Estimated by a model fitted to DFT

tetragonal TaMoN(001) grown on trigonal SrMg2As2(10-11) / ML-r²SCAN+rVV10 (remark: this method failed a lab check: work of separation) / interfacial work of separation: 0.83 J m⁻²
P-62m Pd2Ge(10-10) on R-3m Bi(01-12) / ML-r²SCAN+rVV10 / interfacial work of separation: 1.69 J m⁻²
cubic Co2MnGa(100) grown on face-centered cubic Ag(100) / ML-r²SCAN+rVV10 / interfacial work of separation: 3.24 J m⁻²
fcc Pt(111) grown on cubic TiCoSb(110) / ML-r²SCAN+rVV10 (remark: this method failed a lab check: work of separation) / interfacial work of separation: 3.88 J m⁻²
rhombohedral RbLuSe2(10-14) grown on orthorhombic PbBr2(001) / ML-r²SCAN+rVV10 / interfacial work of separation: 0.43 J m⁻²
Fm-3m ScS(100) on Pm-3n W(110) / ML-r²SCAN+rVV10 / interfacial work of separation: 2.43 J m⁻²
baddeleyite-type HfO2(−111)/CuPd(110) interface / ML-r²SCAN+rVV10 (remark: this method failed a lab check: a work of adhesion's change between two substrates) / interfacial work of separation: 1.24 J m⁻²
Fd-3m NdPt2(111) on Fm-3m YH2(111) / ML-r²SCAN+rVV10 / interfacial work of separation: 2.03 J m⁻²
P63/mmc Mo2GaC(0001) on I4/mcm Cr5B3(112) / ML-r²SCAN+rVV10 / interfacial work of separation: 5.6 J m⁻²
cubic HfW2(100) grown on cubic BaF2(111) / ML-r²SCAN+rVV10 (remark: this method failed a lab check: work of separation) / interfacial work of separation: 1.16 J m⁻²
C2/m HgCdO2(010) on Cmcm CsCuO(110) / ML-r²SCAN+rVV10 / interfacial work of separation: 0.5 J m⁻²
L12 Ni3Si(111) grown on orthorhombic Hf3AlN(010) / ML-r²SCAN+rVV10 / interfacial work of separation: 4.54 J m⁻²
monoclinic LaTaO4(100) grown on cubic Cu3NbSe4(110) / ML-r²SCAN+rVV10 / interfacial work of separation: 0.76 J m⁻²
MgWO4(010)/Ca(001) interface / ML-r²SCAN+rVV10 (remark: this method failed a lab check: a work of adhesion's change between two substrates) / interfacial work of separation: 1.41 J m⁻²
fcc Rh(110) grown on cubic GaAs(111)B / ML-r²SCAN+rVV10 (remark: this method failed a lab check: work of separation) / interfacial work of separation: 3.42 J m⁻²
cubic Laves phase NdPt2(110) grown on cubic Rb2Se(110) / ML-r²SCAN+rVV10 (remark: this method failed a lab check: work of separation) / interfacial work of separation: 1.09 J m⁻²
P6222 NbGe2(10-10) on P-4m2 AlGaAs2(100) [zincblende (110)] / ML-r²SCAN+rVV10 (remark: this method failed a lab check: work of separation) / interfacial work of separation: 1.46 J m⁻²
cubic Pd3Sn(110) grown on PbFCl-type LaSF(001) / ML-r²SCAN+rVV10 (remark: this method failed a lab check: work of separation) / interfacial work of separation: 1.61 J m⁻²
cubic RuAl(110) grown on orthorhombic Nb2C(100) / ML-r²SCAN+rVV10 / interfacial work of separation: 3.65 J m⁻²
Fm-3m VN(100) on Fm-3m ThGe(100) / ML-r²SCAN+rVV10 / interfacial work of separation: 1.61 J m⁻²
hexagonal Mg(0001) grown on orthorhombic Cr3C2(001) / ML-r²SCAN+rVV10 / interfacial work of separation: 2.5 J m⁻²
cubic Co2MnSi(110) grown on AlB2-type ThNi2(10-11) / ML-r²SCAN+rVV10 / interfacial work of separation: 3.45 J m⁻²
Co(0001) on LaAlO3(10−10) (rhombohedral perovskite structure) / ML-r²SCAN+rVV10 (remark: this method failed a lab check: a work of adhesion's change between two substrates) / interfacial work of separation: 1.24 J m⁻²
cubic KMnF3(111) grown on trigonal CaMg2As2(0001) / ML-r²SCAN+rVV10 / interfacial work of separation: 0.97 J m⁻²